# Neural-network predictions

Crystal & Symmetry & System & Functional & Remark & Formation energy in the -1 charge state with the Fermi level at the valence band maximum [eV] \\
\hline
MgTe (magnesium telluride) & P63mc & interstitial Te, Δμ at the growth limit of lowest defect ΔHf & ML-r2SCAN+rVV10 with HSE06 band edges & further charges may be stable & 4.31 \\
Co2CdSnSe2S2 & C2 & Zn replacing Sn, Δμ at the growth limit of lowest defect ΔHf & ML-r2SCAN with HSE06 band edges & further charges may be stable & 1.87 \\
Ga3AlAs4 & P-43m & Ge on Ga's site, in the growth that favours it most & ML-r2SCAN with HSE06 band edges & further charges may be stable & 3.11 \\
LaRhO3 (lanthanum rhodium oxide) & Pnma & Cl replacing O, Δμ at the growth limit of lowest defect ΔHf & ML-r2SCAN with HSE06 band edges & further charges may be stable & 5.45 \\
InGa2N3 (indium gallium nitride) & Cc & N-on-Ga antisite defect, Δμ at the growth limit of lowest defect ΔHf & ML-r2SCAN+rVV10 with HSE06 band edges & further charges may be stable & 9.29 \\
CdGaS2Cl & Pnma & Cl on S's site, in the growth that favours it most & ML-r2SCAN with HSE06 band edges & further charges may be stable & 4.36 \\
RbSb (rubidium antimonide) & P21/c & O replacing Sb, Δμ at the growth limit of lowest defect ΔHf & ML-r2SCAN+rVV10 with HSE06 band edges & further charges may be stable & 2.37 \\
Ba3TiTe5 (barium titanium telluride) & I4/mcm & Nb replacing Ti, Δμ at the growth limit of lowest defect ΔHf & ML-r2SCAN+rVV10 with HSE06 band edges & further charges may be stable & 1.94 \\
ordered MgSe0.875S0.125 & F-43m & H in an interstitial position, Δμ at the growth limit of lowest defect ΔHf & ML-r2SCAN with HSE06 band edges & further charges may be stable & 4.21 \\
TlGeS2 & Pnma & F replacing S, Δμ at the growth limit of lowest defect ΔHf & ML-r2SCAN+rVV10 with HSE06 band edges & further charges may be stable & 2.10 \\
Al2Zn3In4Sn3P12 & P21 & Ag on P's site, in the growth that favours it most & ML-r2SCAN+rVV10 with HSE06 band edges & further charges may be stable & 2.63 \\
Ga2Al2As2O9 & Pbam & C on As's site, in the growth that favours it most & ML-r2SCAN with HSE06 band edges & further charges may be stable & 5.51 \\
FrZnAs (francium zinc arsenide) & P4/nmm & interstitial As, Δμ at the growth limit of lowest defect ΔHf & ML-r2SCAN with HSE06 band edges & further charges may be stable & 2.67 \\
wurtz-stannite Cu2MgSiSe4 & - & Rh replacing Mg, Δμ at the growth limit of lowest defect ΔHf & ML-r2SCAN with HSE06 band edges & further charges may be stable & 2.49 \\
ordered W0.5Mo0.5Se2 & P-6m2 & Ta replacing W, Δμ at the growth limit of lowest defect ΔHf & ML-r2SCAN+rVV10 with HSE06 band edges & further charges may be stable & 0.31 \\
Ga2S3 (gallium sulfide) & P61 & Sn replacing Ga, Δμ at the growth limit of lowest defect ΔHf & ML-r2SCAN with HSE06 band edges & further charges may be stable & 3.16 \\
Mg2SrS3 (magnesium strontium sulfide) & Cc & S vacancy, Δμ at the growth limit of lowest defect ΔHf & ML-r2SCAN+rVV10 with HSE06 band edges & further charges may be stable & 5.49 \\
Co2SiO4 & Fd-3m & Co vacancy, Δμ at the growth limit of lowest defect ΔHf & ML-r2SCAN with HSE06 band edges & further charges may be stable & 3.75 \\
BaSb2B2O7 & R32 & Co on Sb's site, in the growth that favours it most & ML-r2SCAN with HSE06 band edges & further charges may be stable & 4.36 \\
Ca3AlN3 (calcium aluminum nitride) & P21/c & Fe replacing Al, Δμ at the growth limit of lowest defect ΔHf & ML-r2SCAN with HSE06 band edges & further charges may be stable & 3.41 \\
Cu10Te4S13 & Cm & Pm replacing Te, Δμ at the growth limit of lowest defect ΔHf & ML-r2SCAN with HSE06 band edges & further charges may be stable & 2.67 \\
Sn(SeO3)2 & P21/c & N replacing O, Δμ at the growth limit of lowest defect ΔHf & ML-r2SCAN with HSE06 band edges & further charges may be stable & 6.58 \\
Gd2OS2 & P21/c & interstitial O, Δμ at the growth limit of lowest defect ΔHf & ML-r2SCAN with HSE06 band edges & further charges may be stable & 3.88 \\
CaAl4S7 (calcium aluminum sulfide) & Pmn21 & Li replacing Ca, Δμ at the growth limit of lowest defect ΔHf & ML-r2SCAN with HSE06 band edges & further charges may be stable & 2.08 \\
Na6CdCu3Te3Br11 & C2 & S replacing Br, Δμ at the growth limit of lowest defect ΔHf & ML-r2SCAN with HSE06 band edges & further charges may be stable & 2.00 \\
Ag2ZnGeTe2Se2 & C2 & Sb replacing Ge, Δμ at the growth limit of lowest defect ΔHf & ML-r2SCAN+rVV10 with HSE06 band edges & further charges may be stable & 1.78 \\
CuAlS2 & I-42d & Al on S's site, in the growth that favours it most & ML-r2SCAN with HSE06 band edges & further charges may be stable & 7.05 \\
BaAl4O7 (barium aluminum oxide) & Pmn21 & N replacing O, Δμ at the growth limit of lowest defect ΔHf & ML-r2SCAN with HSE06 band edges & further charges may be stable & 4.68 \\
SrTaF7 (strontium tantalum fluoride) & P21/m & W replacing Ta, Δμ at the growth limit of lowest defect ΔHf & ML-r2SCAN with HSE06 band edges & further charges may be stable & 6.32 \\
BaGeF6 & R-3m & Rh replacing Ba, Δμ at the growth limit of lowest defect ΔHf & ML-r2SCAN with HSE06 band edges & further charges may be stable & 7.11 \\
Y3VSe4 (yttrium vanadium selenide) & P-43m & P replacing Se, Δμ at the growth limit of lowest defect ΔHf & ML-r2SCAN with HSE06 band edges & further charges may be stable & 1.70 \\
ZnCd4Te5 & R3m & interstitial Te, in the growth that favours it most & ML-r2SCAN+rVV10 with HSE06 band edges & further charges may be stable & 3.33 \\